Estimated by a model fitted to DFT

Calculations on the orthorhombic PdSi(101)/trigonal CaMg₂Bi₂(0001) interface with ML-estimated r2SCAN+rVV10 (remark: this method failed a lab check: work of separation) yield an interfacial work of separation of 1.52 J m-2. With ML-estimated r2SCAN+rVV10, we obtain for the orthorhombic Ni₃B(011)/hexagonal Ta₂GaC(0001) interface an interfacial work of separation of 5.36 J m-2. Calculations on the orthorhombic perovskite BaPbO₃(110)/trigonal HfS₂(0001) interface with ML-estimated r2SCAN+rVV10 yield an interfacial work of separation of 0.23 J m-2. Calculations on the Rh(001)/CdF₂(110) interface with ML-estimated r2SCAN+rVV10 (remark: this method failed a lab check: a work of adhesion's change between two substrates) yield an interfacial work of separation of 1.42 J m-2. With ML-estimated r2SCAN+rVV10, we obtain for the cuprite Cu₂O(110)/tetragonal MnO₂(100) interface an interfacial work of separation of 1.45 J m-2. Calculations on Fm-3m TaN(100) on Pm-3m RuAl(111) with ML-estimated r2SCAN+rVV10 yield an interfacial work of separation of 4.31 J m-2. Calculations on Imm2 Cu2GeTe3(010) on Fd-3m C(110) with ML-estimated r2SCAN+rVV10 (remark: this method failed a lab check: work of separation) yield an interfacial work of separation of 1.89 J m-2. Calculations on the trigonal CaZn₂As₂(0001)/orthorhombic perovskite YScO₃(110) interface with ML-estimated r2SCAN+rVV10 yield an interfacial work of separation of 1 J m-2. With ML-estimated r2SCAN+rVV10, we obtain for the tetragonal AgAlSe₂(101)/cubic C(110) interface an interfacial work of separation of 1.38 J m-2. Calculations on the cation-ordered rock-salt Li₃NbO₄(110)/tetragonal CdSnP₂(110) interface with ML-estimated r2SCAN+rVV10 yield an interfacial work of separation of 0.64 J m-2. Calculations on the cubic LaSn₃(100)/stannite-type Ag₂ZnSnS₄(001) interface with ML-estimated r2SCAN+rVV10 (remark: this method failed a lab check: work of separation) yield an interfacial work of separation of 1.31 J m-2. Calculations on the L12 ScRh₃(100)/cubic ZrO₂(110) interface with ML-estimated r2SCAN+rVV10 (remark: this method failed a lab check: work of separation) yield an interfacial work of separation of 1.82 J m-2. With ML-estimated r2SCAN+rVV10, we obtain for the Ca(001)/Mo₂N(100) interface (remark: this method has passed no lab check, and failed one on pairs that react) an interfacial work of separation of 1.86 J m-2. Calculations on the TiSi₂(010) [Cmcm]/rhombohedral Pt₂Te₃(0001) interface with ML-estimated r2SCAN+rVV10 yield an interfacial work of separation of 1.58 J m-2. Calculations on the tetragonal Y₂BiO₂(001)/cubic TlBr(100) interface with ML-estimated r2SCAN+rVV10 (remark: this method failed a lab check: work of separation) yield an interfacial work of separation of 0.82 J m-2. Calculations on P6/mmm NdGa2(0001) on P63/mmc ZrNi3(10-10) with ML-estimated r2SCAN+rVV10 yield an interfacial work of separation of 3.51 J m-2. Calculations on the monoclinic CuAl(10-1)/trigonal TiSe₂(0001) interface with ML-estimated r2SCAN+rVV10 yield an interfacial work of separation of 0.93 J m-2. With ML-estimated r2SCAN+rVV10, we obtain for the hexagonal SrIn₂P₂(10-10)/rhombohedral TlBiS₂(10-14) interface an interfacial work of separation of 0.64 J m-2. Calculations on the monoclinic Ta₂Te₃(20-1)/hexagonal GaN(11-20) interface with ML-estimated r2SCAN+rVV10 (remark: this method failed a lab check: work of separation) yield an interfacial work of separation of 0.35 J m-2. With ML-estimated r2SCAN+rVV10, we obtain for the tetragonal Mo₂B(101)/rhombohedral ZnSnF₆(01-12) interface (remark: this method failed a lab check: work of separation) an interfacial work of separation of 1.67 J m-2. Calculations on the chalcopyrite AgInTe₂(001)/cubic CaSe(100) interface with ML-estimated r2SCAN+rVV10 yield an interfacial work of separation of 0.25 J m-2. Calculations on the orthorhombic KO(010)/cubic NaCl(110) interface with ML-estimated r2SCAN+rVV10 yield an interfacial work of separation of 0.37 J m-2. Calculations on the Ca(001)/Al-terminated Ti₂AlC(0001) interface with ML-estimated r2SCAN+rVV10 (remark: this method has passed no lab check, and failed one on pairs that react) yield an interfacial work of separation of 1.51 J m-2. Calculations on Fm-3m Ir2P(110) on Fm-3m YSe(100) with ML-estimated r2SCAN+rVV10 yield an interfacial work of separation of 2.55 J m-2.